Provenance: each value below was estimated by a machine-learned model emulating the named method, and none was calculated or measured. Some random noise has been added.

Density functional theory with ML-estimated DFT-HSE06 puts the binding energy (positive if they attract) (between neutral defects) for a defect pair of Fe at the Ge position and Be at the Ge position in zinc-blende Si₀.₅Ge₀.₅ (F4̄3m, No. 216, atomically ordered alloy) at 0.8 eV.
When the S_{Si}-Sn_{Si} associate in elemental silicon-I is treated with ML-estimated DFT-HSE06, the binding energy (positive if they attract) (between neutral defects) is 1.19 eV.
ML-estimated DFT-HSE06 | a vacancy of Ge next to Zn on Ge's site in diamond-cubic Ge (Fd-3m) | binding energy (positive if they attract) (between neutral defects) | 0.9 eV
The short answer is that the ML-estimated DFT-HSE06 overall binding energy for a single Bi2B2V defect in Si-I (remark: all defects neutral) is 5.46 eV.
Evaluating the pairing energy for neutral pair from neutral constituents (positive if bound) for P on Ge's site next to interstitial Pt in zinc-blende SiGe (F-43m, an ordered alloy) with ML-estimated DFT-HSE06 gives about 0.73 eV.
